All results below come from a machine-learned surrogate that estimates what the named method would give; none is a calculation or measurement. Some random noise has been added.

The ML-HSE06 prediction for the binding energy (neutral pair relative to its separate neutral parts, positive if bound) of Ca on the Ga sublattice and a vacancy on the Ga sublattice in adjacent positions in the InGaZnO4 (P2/m) lattice is 0.2 eV.
ML-HSE06 | substitutional Sn on the W site next to an added S atom on top of the layer in monolayer WSe2 | binding energy (separated minus paired, all defects neutral) | 0.97 eV
For interstitial Cu and the Cl_P substitutional defect on neighbouring sites in GaP (F-43m), the pair binding energy (energy of the isolated neutral defects minus that of the neutral pair) expected from ML-HSE06 is about -0.2 eV.
The ML-HSE06 data give the neutral binding energy (referenced to the two isolated neutral defects, positive if pairing is favoured) for interstitial Cr directly beside an extra Cu atom between lattice sites in Al2O3 (R-3c) as -0.2 eV.
We consider an interstitial Pd atom and a single Cu interstitial in adjacent positions in the hexagonal La2O3 lattice, for which the ML-HSE06 pair binding energy (energy of the isolated neutral defects minus that of the neutral pair) is 1.37 eV.
For the pair dissociation energy (energy needed to split the neutral pair into isolated neutral defects) for the nearest-neighbour pair of F substituting for O and a single Ca atom replacing Al in θ-Al2O3, the ML-HSE06 value is 6.2 eV.
The table lists the ML-HSE06 pairwise binding energy for a pair of adjacent defects in Si2N2O comprising a vacancy left by a missing O atom and a single Zr atom replacing Si (remark: all defects neutral) as about 0.7 eV.
The value we adopt for the ML-HSE06 complex binding energy (sum of the two neutral formation energies minus that of the neutral pair) of bixbyite In2O3 with one Cr atom in an interstitial position sitting right next to one C atom in place of a host O atom is 4.1 eV.
Going by ML-HSE06, the pair binding strength (energy by which the neutral pair lies below its separate neutral constituents) for an empty Ga lattice site immediately neighbouring the V_Sb defect in GaSb (F-43m) should be about 1.9 eV.
Based on ML-HSE06, the binding energy for a single F atom replacing O and a single Zr interstitial on neighbouring sites in β-Ga2O3 (remark: all defects neutral) is estimated at -0.9 eV.
The binding energy that ML-HSE06 assigns to a pair of adjacent defects in monolayer WSe2 comprising Si at a site normally held by Se and a single Cd atom replacing W (remark: all defects neutral) is 1.2 eV.
Our ML-HSE06 estimate of the defect binding energy (pair and separate parts all uncharged, positive means bound) for P at a site normally held by Al paired with substitutional Co on the Al site at nearest-neighbour distance in AlAs (F-43m) is about 1.3 eV.
[ML-HSE06] The binding energy (drop in energy from two distant neutral defects to one neutral pair) for the Au interstitial adjacent to Fe at an interstitial site in fluorite CeO2 is 2.05 eV.
